Task: estimate the ML-r²SCAN with HSE06's shift result for amorphous Co42Si30B23Ge5 oxide (remark: a learned potential made the glass; this method failed a lab check).
Answer: estimated Eg (Tauc) 4.5 eV

Q: What does ML-DFT-r2SCAN give for triclinic lithium cuprate (Li₂CuO₂) [P1, No. 1]?
A: The electronic part of the relative permittivity (εel) is 4.5.

Q: What does ML-r²SCAN+rVV10 give for Ca(001) on Sr-ended SrHfO3(101) (orthorhombic perovskite structure) (remark: this method failed a lab check)?
A: The work of separation is 1.0 J/m².

Task: estimate the ML-DFT-r2SCAN result for monoclinic CaN₈Si₂Sn₂Zn₃ [Cm, No. 8].
Answer: incompressibility 162 GPa

Q: What does ML-DFT-r2SCAN give for W₃Mg on top of a-SiO₂ (remark: a learned potential made the glass)?
A: The rigid work of separation is 1.6 J/m².

Q: What does ML-DFT-r2SCAN give for the (01-12) face of trigonal CuGa₃La₄Ni₇Si₃ [P3m1, No. 156]?
A: The surface formation energy is 1.3 J/m².

Task: estimate the ML-r²SCAN with HSE06 band edges result for F vacancy in CdSnF6 [R-3] (remark: further charges may be stable).
Answer: (+1/0) donor level above the valence band 4.8 eV

Q: What does ML-DFT-HSE06 give for tetragonal Ag₂MnS₄Si [I-42m, No. 121]?
A: The estimated band gap Eg is 2.7 eV.